Provenance: each value below was estimated by a machine-learned model emulating the named method, and none was calculated or measured. Some random noise has been added.

Next is the defect in α-germanium made by adding a single Pt interstitial to a vacant site bordered by two P in substitutional positions (remark: all defects neutral), where estimated hybrid DFT (HSE06) puts the incremental interstitial binding energy at about 4.2 eV.
The estimated hybrid DFT (HSE06) number for the pairing energy for neutral defects (isolated defects minus complex) of the Cᵢ–Coᵢ pair in zinc-blende SiGe (ordered alloy phase) is 1.60 eV.
When the RuAl(110)/β-gallia-structured Al2O3(100) interface after the addition of S at a dose of 1.0e15 cm^-2 (remark: this method failed a lab check: a work of adhesion's change between two substrates) is treated with estimated r²SCAN+rVV10, the relaxed separation energy per unit area is 0.3 J m⁻².
Checked the estimated DFT (r2SCAN) interface segregation energy for the Ta5Si3 (relaxed from COD 1528331)/Si(111) interface with interstitial Ru (remark: an idealized interface) and got about -2.3 eV.
The estimated hybrid DFT (HSE06) Eb (neutral defects, energy released on pairing) for the N-Cl pair (N_O–Cl_i) in fluorite cerium dioxide is about 0.2 eV.
Estimated work of adhesion (energy per area to part the interface into relaxed surfaces, leaving the impurity where the energy is lower) for Sn(100) on Ta-ended TaB2(0001) with 9.1 O atoms per square nanometre between them (remark: this method has passed no lab check, and failed one on pairs that react) (estimated r²SCAN+rVV10): 0.77 J m⁻².
Next is an extra Pt atom between lattice sites at the interface that Ge(110) forms with La (remark: an idealized interface), where estimated DFT (r2SCAN) puts the dopant segregation energy at -3.5 eV.
The table lists the estimated DFT (r2SCAN) bulk-to-interface segregation energy for one Mn atom in an interstitial position at the buried interface of TaSi2-covered SiGe(110) (remark: an idealized interface) as about -2.3 eV.
Based on estimated hybrid DFT (HSE06), the binding energy (positive if they attract) (between neutral defects) for a Pt–Mo defect pair (Pt<sub>W</sub>–Mo<sub>i</sub>) in 2H-tungsten diselenide (P6<sub>3</sub>/mmc) is estimated at about 3.21 eV.
Question: For the complex formed by a Re-on-Si substitution and a Hf-on-Si substitution in zinc-blende SiGe (ordered alloy), what is the binding energy (positive if they attract) (between neutral defects) in estimated hybrid DFT (HSE06)? Answer: 0.40 eV.
With exchange and correlation described by estimated DFT (r2SCAN), the relaxed work of separation for a layer of Cu(111) on a substrate of baddeleyite-structured HfO2(-111) with B at 11.5 atoms per nm² sandwiched between them (remark: not checked against measurements) is about 0.9 J m⁻².
Checked the estimated hybrid DFT (HSE06) pair binding energy for neutral pair from neutral constituents (> 0 is attractive) for the germanium-antimony pair (Ge_Si–Sb_Si) in diamond cubic Si and got 0.51 eV.
Turning to In(101) on TaSi2(11-21) with H at a dose of 6.9e14 cm^-2 trapped beneath the film (remark: not checked against measurements), the estimated DFT (r2SCAN) relaxed separation work amounts to 1.0 J m⁻².
The estimated hybrid DFT (HSE06) functional places the E_bind (neutral defects, isolated defects minus complex) for a Br–Mo defect pair (Br_Si–Mo_i) in diamond cubic elemental silicon at 1.8 eV.
